Values estimated by a neural network for known or invented materials (not first-principles results)

ML-r2SCAN run on interface between Ti₃AlC₂ and CdTe(110) finished: interfacial energy σ = -0.55 J m-2
ML-r2SCAN run on interface between TaRu and InAlP₂(110) finished: interfacial energy σ = 0.42 J m-2
ML-r2SCAN run on interface between Gd₃Si₅ and AlN(101̄0) finished: interfacial energy σ = 1.55 J m-2
ML-r2SCAN run on interface between NbIr and 6H-SiC(0001) finished: interfacial energy σ = 1.08 J m-2
ML-r2SCAN run on interface between W₅Si₃ and GaN(0001̄) finished: interfacial energy σ = 1.86 J m-2
ML-r2SCAN run on interface between CuAl and 3C-SiC(110) finished: interfacial energy σ = 2.34 J m-2
ML-r2SCAN run on interface between PdIn and H-terminated diamond(001) finished: interfacial energy σ = 1.06 J m-2
ML-r2SCAN run on interface between RhSn₂ and AlN(101̄0) finished: interfacial energy σ = 2.20 J m-2
ML-r2SCAN run on interface between TaSi₂ and β-Ga₂O₃(2̄01) finished: interfacial energy σ = 0.18 J m-2
ML-r2SCAN run on MgIr2 on 3C-SiC(001) finished: interfacial energy σ = 1.34 J m-2
ML-r2SCAN run on interface between PtBi and 4H-SiC(0001̄) finished: interfacial energy σ = 0.80 J m-2
ML-r2SCAN run on interface between V and O-terminated diamond(001) finished: interfacial energy σ = -5.25 J m-2
ML-r2SCAN run on interface between PdSn₃ and Si(001), with interfacial Ba finished: interfacial energy σ = 0.48 J m-2
ML-r2SCAN run on TaPd3 on α-Ga2O3(0001) finished: interfacial energy σ = 0.81 J m-2
ML-r2SCAN run on interface between VPt₂ and c-BN(001) finished: interfacial energy σ = 3.81 J m-2
ML-r2SCAN run on interface between Co₂Si and CdS(0001̄) finished: interfacial energy σ = 1.37 J m-2
ML-r2SCAN run on interface between YB₂ and CdS(101̄0) finished: interfacial energy σ = -0.46 J m-2
ML-r2SCAN run on interface between Ti₂Ga₃ and Si(001), with interfacial Zn finished: interfacial energy σ = 0.90 J m-2
ML-r2SCAN run on interface between FeB₄ and CdSe(0001̄) finished: interfacial energy σ = 1.80 J m-2
ML-r2SCAN run on Ta2B on 3C-SiC(110) finished: interfacial energy σ = 2.50 J m-2
ML-r2SCAN run on interface between BaSi and InAlAs₂(110) finished: interfacial energy σ = -0.54 J m-2
ML-r2SCAN run on YNi5 on GaN(000-1) finished: interfacial energy σ = 1.21 J m-2
ML-r2SCAN run on interface between Ti₂Cu₃ and Ga₂AsSb(110) finished: interfacial energy σ = 0.00 J m-2
ML-r2SCAN run on Ti2Cu3 on SiGe(110) finished: interfacial energy σ = -0.22 J m-2
ML-r2SCAN run on interface between VAu₂ and 3C-SiC(001) finished: interfacial energy σ = 1.32 J m-2
ML-r2SCAN run on interface between AuCu₃ and InP(110) finished: interfacial energy σ = 0.83 J m-2
ML-r2SCAN run on interface between Nb₅Si₃ and ZnSe(110) finished: interfacial energy σ = 1.24 J m-2
ML-r2SCAN run on interface between YIn and AlAs(001) finished: interfacial energy σ = -0.58 J m-2
ML-r2SCAN run on Mo3Ge on AlAs(110) finished: interfacial energy σ = 1.60 J m-2
ML-r2SCAN run on CaAu5 on ZnO(10-10) finished: interfacial energy σ = -0.47 J m-2
ML-r2SCAN run on PdIn on Ga2AsSb(001) finished: interfacial energy σ = 0.66 J m-2
ML-r2SCAN run on interface between PdGe and β-Ga₂O₃(100) finished: interfacial energy σ = 1.66 J m-2